Estimated by a model fitted to DFT

Calculations on P63/mcm Ti5Si3(0001) on Fm-3m Pt(111) with estimated r²SCAN+rVV10 yield an ideal work of separation (W_sep) of 5.52 J m-2.
With estimated r²SCAN+rVV10, we obtain for Pm-3m Ti3AlN(111) on I4/mcm Zr2Ni(110) an ideal work of separation (W_sep) of 3.83 J m-2.
With estimated r²SCAN+rVV10, we obtain for a film of Mn₂Au(110) on NbAu₂(101̄0) an ideal work of separation (W_sep) of 3.48 J m-2.
Calculations on a film of Ni₃S₂(101̄1) on Sr₃As₄(110) with estimated r²SCAN+rVV10 (remark: this method failed a lab check: work of separation) yield an ideal work of separation (W_sep) of 1.04 J m-2.
With estimated r²SCAN+rVV10, we obtain for a film of Nd(0001) on Na₃P(101̄0) (remark: this method failed a lab check: work of separation) an ideal work of separation (W_sep) of 0.78 J m-2.
With estimated r²SCAN+rVV10, we obtain for Pm-3m SmRh(110) on P-31c Ti6O(10-10) an ideal work of separation (W_sep) of 3.4 J m-2.
Calculations on a film of Sn(110) on Pd₃Te₂(110) with estimated r²SCAN+rVV10 yield an ideal work of separation (W_sep) of 1.82 J m-2.
With estimated r²SCAN+rVV10, we obtain for a film of V₃B₄(001) on NiSi₂(110) an ideal work of separation (W_sep) of 3.87 J m-2.
Calculations on a Cu(111) coating on rock salt-structured TiC(001) with estimated r²SCAN+rVV10 (remark: this method has passed no lab check, and failed one on pairs that react) yield a separation work of 2.45 J m-2.
With estimated r²SCAN+rVV10, we obtain for a film of Cr₃C₂(001) on Sb₂Se₃(100) (remark: this method failed a lab check: work of separation) an ideal work of separation (W_sep) of 2.25 J m-2.
Calculations on a film of TmMg(100) on HfB₁₂(111) with estimated r²SCAN+rVV10 yield an ideal work of separation (W_sep) of 4.52 J m-2.
With estimated r²SCAN+rVV10, we obtain for a Pt(001) coating on scheelite-structured HfGeO₄(112) (remark: this method failed a lab check: a work of adhesion's change between two substrates) a separation work of 1.69 J m-2.
Calculations on P63/mmc Os(0001) on C2/c SrGa4O7(100) with estimated r²SCAN+rVV10 (remark: this method failed a lab check: work of separation) yield an ideal work of separation (W_sep) of 2.76 J m-2.
With estimated r²SCAN+rVV10, we obtain for a film of CaZrO₃(010) on Al₄C₃(0001) an ideal work of separation (W_sep) of 1.49 J m-2.
Calculations on a film of InTe(110) on HgCdO₂(100) with estimated r²SCAN+rVV10 (remark: this method failed a lab check: work of separation) yield an ideal work of separation (W_sep) of 0.99 J m-2.
With estimated r²SCAN+rVV10, we obtain for a film of VB₂(101̄1) on SrP(101̄0) (remark: this method failed a lab check: work of separation) an ideal work of separation (W_sep) of 2.08 J m-2.
With estimated r²SCAN+rVV10, we obtain for a film of cubic TaN(100) on TiH₂(112) an ideal work of separation (W_sep) of 2.67 J m-2.
With estimated r²SCAN+rVV10, we obtain for a film of PdP₂O₆(010) on ZnTe(110) an ideal work of separation (W_sep) of 0.42 J m-2.
With estimated r²SCAN+rVV10, we obtain for P-3m1 Ag2F(10-10) on C2/m Ni3Sn4(001) an ideal work of separation (W_sep) of 1.68 J m-2.
Calculations on I4/mmm MoSi2(101) on Im-3m Li(110) with estimated r²SCAN+rVV10 yield an ideal work of separation (W_sep) of 2.38 J m-2.
Calculations on Fm-3m Cu(111) on Fm-3m Al(111) with estimated r²SCAN+rVV10 yield an ideal work of separation (W_sep) of 2.98 J m-2.
Calculations on a film of ErMg(100) on YCrO₃(001) with estimated r²SCAN+rVV10 (remark: this method failed a lab check: work of separation) yield an ideal work of separation (W_sep) of 3.27 J m-2.
Calculations on a film of TiTe₂(0001) on NiTe₂(0001) with estimated r²SCAN+rVV10 yield an ideal work of separation (W_sep) of 0.45 J m-2.
Calculations on a film of PdAs₂(100) on LaSeF(101̄0) with estimated r²SCAN+rVV10 (remark: this method failed a lab check: work of separation) yield an ideal work of separation (W_sep) of 0.61 J m-2.